Machine-learning estimates, not calculations

Q: What does surrogate HSE06 give for Mg on Hf's site next to interstitial Co in HfO2 (Pca21) (remark: shallow levels aren't counted)?
A: The location of ε(-2/-3) above the valence band edge is 5.43 eV.

Task: estimate the surrogate r2SCAN result for vacancy-assisted Hf on C sites (with V_C) with charge 0 in C (diamond-cubic).
Answer: migration barrier 9.33 eV

Task: estimate the estimated HSE06 result for the Cu-on-Al substitution directly beside N at a site normally held by O in alpha-Al2O3 (remark: shallow levels aren't counted).
Answer: position of the +1/0 level above the VBM 1.97 eV

Task: estimate the surrogate r2SCAN result for the Y_B–V_B complex, q = -3 in BN (F-43m) (zinc-blende).
Answer: activation energy for migration 3.69 eV

Task: estimate the ML-estimated HSE06 result for a complex of Ga replacing a Ca atom and Sn substituting for Ca in alpha-CaF2 (remark: shallow levels aren't counted).
Answer: ε(-1/-3) measured down from the conduction band edge 0.89 eV

Q: What does ML-estimated HSE06 give for In on Ge's site next to Mg on Ge's site in quartz-type GeO2 (remark: shallow levels aren't counted)?
A: The (-2/-3) level measured from the valence band maximum is 4.22 eV.

Q: What does ML-estimated HSE06 give for Cl on O's site next to Na on Ga's site in beta-Ga2O3 (C2/m)?
A: The energy lowering upon pairing, Cl_O(+1) + Na_Ga(+1) → Cl_O–Na_Ga(+2) is 0.54 eV.

Q: What does estimated HSE06 give for the Ag_Sr-Y_Ti complex in tetragonal SrTiO3?
A: The complex binding energy for total charge -1 is 0.17 eV.

Task: estimate the ML-HSE06 result for As on Si's site next to interstitial Be in α-quartz SiO2.
Answer: binding energy (positive if they attract) (As_Si(-1) + Be_i(0) → As_Si–Be_i(-1)) 1.17 eV

Q: What does ML-predicted r2SCAN give for interstitial vanadium diffusion in monoclinic ZrO2 (q = +2)?
A: The migration barrier is 2.62 eV.

Task: estimate the ML-predicted HSE06 result for P in place of one N atom beside a Mn_Al substitution in wurtzite AlN (remark: shallow levels aren't counted).
Answer: depth of the +1/0 level below the CBM 4.05 eV

Q: What does surrogate HSE06 give for the 1NN complex of a single Na interstitial with Mn on the Mo sublattice in bulk 2H-MoS2?
A: The binding energy (positive if they attract) (Mn_Mo(0) + Na_i(+1) → Mn_Mo–Na_i(+1)) is 0.04 eV.